Surrogate-model predictions for possibly hypothetical materials.

1. monoclinic Co4GeO8 [#12], (010) surface plane, from the bulk band edges: ML-DFT-HSE06 ionization energy 7.30 eV
2. monoclinic BaPt2Si9 [#15], (110) surface plane, from the bulk band edges: ML-DFT-HSE06 ionization energy 4.27 eV
3. tetragonal Ga2O6Sr3 [#139], (103) surface plane, from the bulk band edges: ML-DFT-HSE06 ionization energy 4.74 eV
4. cubic Mg15PtS16 [#229], (321) surface plane, from the bulk band edges: ML-DFT-r2SCAN ionization energy 4.87 eV
5. tetragonal Be2PoTe [#122], (103) surface plane, from the bulk band edges: ML-r2SCAN+rVV10 ionization energy 5.13 eV
6. HfZnPN [R-3m], (0001) surface, from the bulk band edges: ML-DFT-r2SCAN ionization energy 4.30 eV
7. monoclinic C15H20N4 [#5], (001) surface plane, from the bulk band edges: ML-r2SCAN+rVV10 ionization energy 4.44 eV
8. orthorhombic BaFeO7V2 [#62], (100) surface plane, from the bulk band edges: ML-DFT-HSE06 ionization energy 4.69 eV